Machine-learning estimates for real and hypothetical materials (not first-principles results):

1. Y4MnIr (C2/m): ML-r2SCAN λ × ρ_0 31.5 ×10⁻¹⁶ Ω m²
2. Ta12Nb3Sb3Mo2 (No. 11): ML-r2SCAN λ × ρ_0 22.4 ×10⁻¹⁶ Ω m²
3. In3Ga8Sn (R3m): ML-r2SCAN λ × ρ_0 8.1 ×10⁻¹⁶ Ω m²
4. Ba4Sc2Pd2PbO14 (No. 14): ML-r2SCAN λ × ρ_0 58.3 ×10⁻¹⁶ Ω m²
5. Ca5Pt2Sb (No. 140): ML-r2SCAN λ × ρ_0 35.4 ×10⁻¹⁶ Ω m²
6. MnCoTc2 (No. 146): ML-r2SCAN λ × ρ_0 14.9 ×10⁻¹⁶ Ω m²
7. ScWIn2 (No. 123): ML-r2SCAN λ × ρ_0 17.1 ×10⁻¹⁶ Ω m²
8. LaYCo3Rh4 (No. 2): ML-r2SCAN λ × ρ_0 19.7 ×10⁻¹⁶ Ω m²
9. Li4AlSn2Bi (No. 157): ML-r2SCAN λ × ρ_0 85 ×10⁻¹⁶ Ω m²
10. Ca2NiZn3Al4 (No. 44): ML-r2SCAN λ × ρ_0 12.0 ×10⁻¹⁶ Ω m²
11. MgMo2NiC (Amm2): ML-r2SCAN λ × ρ_0 17.6 ×10⁻¹⁶ Ω m²
12. IrAgC (No. 43): ML-r2SCAN λ × ρ_0 35.0 ×10⁻¹⁶ Ω m²